ML-r2SCAN+rVV10 with HSE06 band edges gives P-4m2 AlInP2(001) [zincblende (100)] on P-6m2 InSe(0001) a ΔE$_v$ (AlInP$_2$ relative to InSe) of 0.81 eV.
ML-r2SCAN+rVV10 gives CaGeOS [Pmc21] a bulk modulus of 48.6 GPa.
ML-r2SCAN+rVV10 gives cerium(111) on top of magnesium oxide (110) (remark: this method failed a lab check) a reversible work per unit area to separate the interface into two free surfaces of 2.17 J m⁻².
ML-RPBE predicts that a Nb$_3$VO$_8$(10$\bar{1}$) slab [Cm] has an E$_{ad}$ of H using RPBE of 0.16 eV.
ML-r2SCAN, from the Fermi surface predicts that Ca$_2$Mg$_3$Ni$_9$Te$_7$ [P$\bar{6}$m2] has an average plasma frequency of 2.51 eV.
ML-HSE gives PmAlO$_3$ [Pnma] (remark: 4f levels left out) a predicted band gap of 6.29 eV.
ML-r²SCAN gives Ca2Pt4AuGa3 [P-4m2] a G of 27.4 GPa.
ML-r²SCAN predicts that vanadium aluminum carbide deposited on silicon(111) has an areal energy density of the interface of 0.47 J m⁻².
ML-r²SCAN gives a dilute Sr solute in Au [Fm$\bar{3}$m] an enthalpy of solution from the pure element of -1.39 eV.
ML-r2SCAN+rVV10 with HSE06 band edges gives the zinc rhodium oxide (111)/CZTS(100) interface a ΔE$_v$ (ZnRh$_2$O$_4$ relative to Cu$_2$ZnSnS$_4$) of -0.75 eV.
ML-r2SCAN+rVV10 predicts that UPuSe4 [P21/m] has a predicted band gap of 0.00 eV.
ML-r2SCAN+rVV10 predicts that amorphous Sn29Ge26W23Fe22 oxide (remark: a learned potential made the glass) has a ΔE$_{form}$ of -1.91 eV/atom.